Estimates, from a fitted model

Columns: ML-estimated average atomic volume [Å³]; ML-estimated Debye temperature Θ_D [K]; ML-estimated thermal conductivity λ [W/(cm K)]; ML-estimated melting point [K]
Ca3Ho4(OF)6 13.42, 437, 0.0279, 2160
Bi2Ag2O3Br2 19.91, 177, 0.0068, 979
SbI5 44.0, 98.6, 0.00486, 424
YBa3S4F 26.7, 254, 0.0112, 1928
GaLaBaS4 25.7, 248, 0.0110, 1596
Mn4SO2 13.28, 395, 0.0356, 1555
ZnK6Se4 32.2, 197, 0.0125, 1103
ReH5C6S3F3 13.52, 208, 0.0186, 463
Na0.95Tl0.05La3H4S7 20.1, 259, 0.0110, 1059
Fe5Ga3Pd2 13.35, 318, 0.178, 1348
Ti2BaN2O2 13.91, 413, 0.0333, 1786
B2SeBr2O11 13.59, 303, 0.0256, 569
Ni12Zn2P7 11.94, 383, 0.080, 1331
YbCoGa3.75B1.25O10 10.24, 518, 0.0385, 1730
Mg2BiH7PbO9 9.80, 368, 0.0135, 865
Bi3AgTi2 23.5, 188, 0.069, 1099
Ce2K2CO2 21.4, 275, 0.0184, 1518
Te7Rh6S2O32 13.28, 321, 0.0257, 1084
Ni3La4Au2 23.1, 173, 0.059, 1147
SnAlSrAs3O12 13.71, 403, 0.0273, 1406
ReH14Cr5Se2N2O7 (space group P21) 10.59, 325, 0.0167, 791
Ir3K 18.18, 223, 0.179, 1695
Cu5Dy2Sr2O10 12.55, 382, 0.0286, 1723
C9H4Cl3BrO 14.41, 204, 0.0227, 481
Al2Se 20.8, 341, 0.227, 1218
LaCsS3 30.5, 204, 0.0100, 1303
InAs2H6NO6 10.78, 307, 0.0133, 668